Crystal  Functional  Remark  Result
junction between β-(Al0.75In0.25)2O3 and β-Al0.5In0.5GaO3, (010) orientation, at the in-plane lattice constant of β-Al0.5Ga1.5O3  an ML model of a dielectric-dependent hybrid+SOC  this method failed a lab check  ΔEc (β-Al0.5In0.5GaO3 relative to β-Al1.5In0.5O3) -0.9 eV
junction between SrHfO3 and AgTaO3, (001) orientation, at the in-plane lattice constant of La0.5Bi0.5AlO3  an ML model of a dielectric-dependent hybrid+SOC  this method failed a lab check  ΔEc (AgTaO3 relative to SrHfO3) -2.1 eV
junction between β-Al0.75In0.25GaO3 and β-Al1.25In0.5Ga0.25O3, (001) orientation, at the in-plane lattice constant of β-Al1.5Ga0.5O3  an ML model of a dielectric-dependent hybrid+SOC  this method failed a lab check  ΔEc (β-Al1.25In0.5Ga0.25O3 relative to β-Al0.75In0.25GaO3) -0.1 eV
junction between Sr0.5Ca0.5Zr0.75Sn0.25O3 and Ba0.5Sr0.5HfO3, (001) orientation, at the in-plane lattice constant of Ba0.5Ca0.5Zr0.25Hf0.75O3  an ML model of a dielectric-dependent hybrid+SOC  this method failed a lab check  ΔEc (Ba0.5Sr0.5HfO3 relative to Sr0.5Ca0.5Zr0.75Sn0.25O3) -0.1 eV
junction between SrZr0.5Hf0.5O3 and SrZr0.25Sn0.75O3, (001) orientation, at the in-plane lattice constant of Sr0.5Pb0.5ZrO3  an ML model of a dielectric-dependent hybrid+SOC  this method failed a lab check  ΔEc (SrZr0.25Sn0.75O3 relative to SrZr0.5Hf0.5O3) -1.1 eV
junction between PbZr0.5Ti0.5O3 and AgNbO3, (001) orientation, at the in-plane lattice constant of SrTiO3  an ML model of a dielectric-dependent hybrid+SOC  this method failed a lab check  ΔEc (AgNbO3 relative to PbZr0.5Ti0.5O3) -1.1 eV
junction between KNbO3 and CaTiO3, (001) orientation, at the in-plane lattice constant of AgNbO3  an ML model of a dielectric-dependent hybrid+SOC  this method failed a lab check  ΔEc (CaTiO3 relative to KNbO3) 0.9 eV
junction between KTa0.5Sb0.5O3 and Ba0.5Sr0.5Zr0.25Sn0.75O3, (001) orientation, at the in-plane lattice constant of KNb0.5Sb0.5O3  an ML model of a dielectric-dependent hybrid+SOC  this method failed a lab check  ΔEc (Ba0.5Sr0.5Zr0.25Sn0.75O3 relative to KTa0.5Sb0.5O3) 0.3 eV
junction between β-Al0.5In0.25Ga1.25O3 and β-Al1.25In0.25Ga0.5O3, (−201) orientation, at the in-plane lattice constant of β-Al0.5Ga1.5O3  an ML model of a dielectric-dependent hybrid+SOC  this method failed a lab check  ΔEc (β-Al1.25In0.25Ga0.5O3 relative to β-Al0.5In0.25Ga1.25O3) 0.5 eV
junction between AgNbO3 and SrTiO3, (001) orientation, at the in-plane lattice constant of BiInO3  an ML model of a dielectric-dependent hybrid+SOC  this method failed a lab check  ΔEc (SrTiO3 relative to AgNbO3) 0.5 eV
junction between β-AlIn0.25Ga0.75O3 and β-Ga2O3, (010) orientation, at the in-plane lattice constant of β-Al0.25Ga1.75O3  an ML model of a dielectric-dependent hybrid+SOC  this method failed a lab check  ΔEc (β-Ga2O3 relative to β-AlIn0.25Ga0.75O3) -0.6 eV
β-Al0.75Ga1.25O3/β-Al0.75In0.5Ga0.75O3 on β-Al0.75Ga1.25O3(010)  an ML model of a dielectric-dependent hybrid+SOC  this method failed a lab check  ΔEc (β-Al0.75In0.5Ga0.75O3 relative to β-Al0.75Ga1.25O3) -0.9 eV